Surrogate-model predictions for materials that may not exist (not calculations).

Nb4N5 on InGaAs2(110) by ML-r²SCAN -> interfacial energy per unit area (γ$_{int}$) 1.66 J/m2
BaCuScS$_3$ in Cmcm, no. 63 by ML-r²SCAN -> electronic contribution to the dielectric constant 6.87
K$_3$Na$_2$CuF$_9$ in P2$_1$/m, no. 11 by ML-HSE06 -> estimated bandgap 1.04 eV
Y2Mn2O3Se2 in P1 by ML-r2SCAN and PBEsol+U -> static ε$_r$ 19.6
Sr$_4$AsSbBr$_2$ in P2/m, no. 10 by ML-r2SCAN+rVV10 -> effective mass of electrons 0.41 m_0
HfRh–Si(111) interface, with Al segregation by ML-r2SCAN with HSE06 band edges (remark: this method failed a lab check) -> Schottky barrier Φ$_n$ 0.52 eV
K$_2$NaAgF$_6$ in C2/m, no. 12 by ML-r²SCAN -> effective mass of holes 9.5 m_0
parsonsite (Pb$_2$UO$_2$(PO$_4$)$_2$), at T = 300 K by ML-r²SCAN -> phonon thermal conductivity of the isotopically pure crystal 1.05 W m-1 K-1
TaN$_2$ in C2/m, no. 12 by ML-r²SCAN -> E$_f$ -1.03 eV/atom
ZnP$_4$ in P4$_1$2$_1$2, no. 92, $\mathrm{Ba_{P}}$ center, optimal growth conditions for forming the defect by ML-r2SCAN with HSE06 band edges (remark: further charges may be stable) -> defect formation energy at mid-gap 3.37 eV
MgSiO$_6$ in Cmce, no. 64, (110) surface plane, from the bulk band edges by ML-r²SCAN -> ionization potential 6.95 eV
CaZnMg$_{14}$O$_{16}$ in P2$_1$/c, no. 14 by ML-r²SCAN (remark: without LO-TO splitting) -> ω$_{max}$(Γ) 645 1/cm
BiNb(P$_2$O$_7$)$_2$ in P2$_1$/c, no. 14 by ML-r²SCAN -> effective mass of holes 6.8 m_0
Cu7Zr in Fm-3m by ML-r²SCAN -> plasma frequency 4.67 eV
AgIn2PS2 in I-4m2 by ML-r²SCAN -> effective mass of holes 0.83 m_0
C49-TiSi2 on β-Ga2O3(-201) by ML-r2SCAN with HSE06 band edges (remark: this method failed a lab check) -> Schottky barrier Φ$_n$ -0.14 eV